Machine-learning estimates, not calculations

| Formula | Method | Remark | Work of separation [J/m²] |
|---|---|---|---|
| P63/mmc Mg(0001) on F-43m CuI(111)B | ML-predicted r2SCAN+rVV10 | this method failed a lab check: work of separation | 0.4 |
| ZrRh3(110) on top of HoMg(100) | ML-predicted r2SCAN+rVV10 | - | 4.3 |
| P6/mmm SrPd5(0001) on R-3 CrBr3(0001) | ML-predicted r2SCAN+rVV10 | this method failed a lab check: work of separation | 0.8 |
| Pd(111)/TiAl-terminated Ti3AlN(001) (antiperovskite type) interface | ML-predicted r2SCAN+rVV10 | this method has passed no lab check, and failed one on pairs that react | 4.6 |
| HoRh(110) on top of FeAl3Si2(001) | ML-predicted r2SCAN+rVV10 | - | 3.1 |
| TiRe(110) on top of K3Sb(10-10) | ML-predicted r2SCAN+rVV10 | this method failed a lab check: work of separation | 1.1 |
| YPd3(110) on top of LaCd(110) | ML-predicted r2SCAN+rVV10 | - | 3.6 |
| Ac(111) on top of NbRh3(100) | ML-predicted r2SCAN+rVV10 | - | 3.6 |
| BaPd(010) on top of YSi(010) | ML-predicted r2SCAN+rVV10 | - | 1.2 |
| MoC(11-20) on top of MgBe2N2(0001) | ML-predicted r2SCAN+rVV10 | this method failed a lab check: work of separation | 2.1 |
| Ba2PbO4(001) on top of Sr2Ta2O7(010) | ML-predicted r2SCAN+rVV10 | - | 0.8 |
| LuIr2(100) on top of Nb(100) | ML-predicted r2SCAN+rVV10 | - | 5.2 |
| ZrTe(10-11) on top of CaAl4O7(100) | ML-predicted r2SCAN+rVV10 | this method failed a lab check: work of separation | 1.1 |
| TmAu(110) on top of FeRh(110) | ML-predicted r2SCAN+rVV10 | - | 3.1 |
| rhombohedral InSe(0001) on top of 4H SiC(0001)B | ML-predicted r2SCAN+rVV10 | - | 0.6 |
| R-3c LaCuO3(11-20) on Pm-3m RbCaF3(110) | ML-predicted r2SCAN+rVV10 | this method failed a lab check: work of separation | 0.9 |